Estimates, from a fitted model

Columns: ML-estimated θ_D [K]; ML-estimated thermal conductivity [W m⁻¹ K⁻¹]; ML-estimated bulk modulus K [GPa]; ML-estimated mean atomic volume [Å³]
LiSn3, 190 45.6 42 23.9
F-43m Fe0.2Mn0.8CuSb, 260 4.57 71 18.13
As2 Ni2 Zn1 Zr1 (F-43m), 320 2.46 120 15.59
Sn3.2Sb0.8Ir, 250 4.86 100 23.2
Ag1 Eu1 Ho1 Se3, 200 0.99 51 25.3
Ca1 Cu2 Sb2, 230 23.7 66 21.4
Ca1 Ir1 Pb1, 190 11.6 90 22.6
Eu3 Sb3 Sc1, 200 1.31 47 31.5
Mn2ZnC, 460 16.0 130 11.48
P4/nmm Pt3MgDy, 250 20.4 150 17.78
Bi6 Eu5 In2, 140 2.33 39 32.8
Im-3m Ta0.97Hf0.03, 260 47.8 200 18.17
I4/mmm La3Ni1.96Cu0.04B2N3, 330 14.3 140 14.23
Al1 Sn1 Tm1, 280 22.4 73 22.5
Ag1 Fe4 In1 Se8, 210 1.22 53 21.3
ZrTc0.05Pt1.95Ga, 190 7.0 180 16.51